Estimated by a model fitted to DFT

At the surrogate r2SCAN+rVV10 level, LaZn5(10-10) deposited on PtSi(011) shows a work of separation of 2.79 J/m².

At the surrogate r2SCAN+rVV10 level, Fm-3m Al(100) on I-4 Zr3Te(100) shows a work of separation of 2.66 J/m².

According to surrogate r2SCAN+rVV10, Ti3AlC(111) deposited on ε-GaSe(0001) (remark: this method failed a lab check: work of separation) has a work of separation of 1.24 J/m².

According to surrogate r2SCAN+rVV10, I4/mmm KAgO(110) on P-6m2 InSe(0001) has a work of separation of 0.3 J/m².

At the surrogate r2SCAN+rVV10 level, HfC(100) deposited on Mo(110) shows a work of separation of 3.55 J/m².

According to surrogate r2SCAN+rVV10, ScB2(10-11) deposited on CaF2(110) (remark: this method failed a lab check: work of separation) has a work of separation of 0.82 J/m².

According to surrogate r2SCAN+rVV10, ThP(100) deposited on Zr5Te4(110) has a work of separation of 1.09 J/m².

According to surrogate r2SCAN+rVV10, CuAl(11-2) deposited on TiRu(100) has a work of separation of 4.51 J/m².

According to surrogate r2SCAN+rVV10, NbRu(101) deposited on ScB2(11-20) has a work of separation of 4.36 J/m².

According to surrogate r2SCAN+rVV10, Mo(100) deposited on LiGa(100) has a work of separation of 3.66 J/m².

At the surrogate r2SCAN+rVV10 level, Er(10-10) deposited on Nb6C5(021) shows a work of separation of 3.84 J/m².

According to surrogate r2SCAN+rVV10, TiB(001) deposited on HoTl(100) has a work of separation of 3.48 J/m².

At the surrogate r2SCAN+rVV10 level, TaNi2(001) deposited on PbS(100) (remark: this method failed a lab check: work of separation) shows a work of separation of 2.18 J/m².

At the surrogate r2SCAN+rVV10 level, Ta2C(01-11) deposited on TbAs(100) shows a work of separation of 2.08 J/m².

According to surrogate r2SCAN+rVV10, Os(10-11) deposited on Ge(100) (remark: this method failed a lab check: work of separation) has a work of separation of 3.62 J/m².

At the surrogate r2SCAN+rVV10 level, PrAlO3(01-12) deposited on GeAsSe(001) shows a work of separation of 0.54 J/m².

According to surrogate r2SCAN+rVV10, Fe(111) deposited on Cd(0001) has a work of separation of 2.07 J/m².

According to surrogate r2SCAN+rVV10, Hf5Si3(10-11) deposited on Al(110) has a work of separation of 3.03 J/m².

At the surrogate r2SCAN+rVV10 level, P4/mmm CuAu(001) on F-43m BP(110) (remark: this method failed a lab check: work of separation) shows a work of separation of 2.49 J/m².

At the surrogate r2SCAN+rVV10 level, Fm-3m Mg2Si(110) on I-42d CuInTe2(110) shows a work of separation of 1.41 J/m².

At the surrogate r2SCAN+rVV10 level, Fm-3m Cu(100) on I41/a SrMoO4(001) (remark: this method failed a lab check: work of separation) shows a work of separation of 0.68 J/m².

At the surrogate r2SCAN+rVV10 level, MgAu(111) deposited on Sc5Ge3(0001) shows a work of separation of 2.81 J/m².

According to surrogate r2SCAN+rVV10, Ba(110)/LaGaO3(100) (remark: this method failed a lab check: a work of adhesion's change between two substrates) has a work of separation of 1.71 J/m².

According to surrogate r2SCAN+rVV10, LuIr2(100) deposited on K(110) has a work of separation of 1.45 J/m².